# Estimates from a network trained on simulations for possibly hypothetical materials (not first-principles results)

crystal  symmetry  system  theory  surface formation energy [J m-2]
ZnB2GeSb4  P-42m  (211) surface  ML-r²SCAN+rVV10  0.81
Pt3AgInAl3  P63/mmc  (10-11) surface  ML-r²SCAN+rVV10  1.54